These calculated values have been blurred a little, so none is exact.

Evaluating the segregation energy per defect for a Σ13(320) GB in iridium with a substitutional chlorine solute at the expanded site with approximate r2SCAN (Ansatz, on a learned potential's structure, mesh ang: 24, spin orbit: True) gives about -3.29 eV.
For a system consisting of a N$_{\mathrm{O}}$-Si$_{\mathrm{La}}$ pair in hexagonal lanthana (remark: N_O–Si_La(+6) may not be converged; the host may rearrange around N_O(+7); N_O(+7) may not be converged), the approximate hybrid DFT (HSE06) binding energy (positive if they attract) (Fermi level at the host's own trapped hole's level) is 0.3 eV.
The entry for the Ca$_{0.5}$Pb$_{0.5}$Zr$_{0.75}$Ti$_{0.25}$O$_3$/Ba$_{0.5}$Pb$_{0.5}$SnO$_3$ heterojunction, strained to PbHf$_{0.75}$Sn$_{0.25}$O$_3$ (001) records the approximate dielectric-dependent hybrid + SOC hole barrier from the first layer into the second as about 1.05 eV.
The approximate PBE0 data give the transition level above valence band (+2/+1) for a Sc$_{\mathrm{Hf}}$-V$_{\mathrm{O}}$ pair in monoclinic ordered Hf$_{0.5}$Zr$_{0.5}$O$_2$ (Pc, #7, ordered alloy phase) as about 0.31 eV.
Estimated segregation energy from the bulk for Al for Si in the film (site 11, with 7 Ti and 3 Si as neighbours) at a contact of amorphous Ti0.50(Si,Ge)0.50 on Si0.5Ge0.5, wide sample 3 (approximate HSE06 (Ansatz, unrelaxed)): about -1.12 eV.
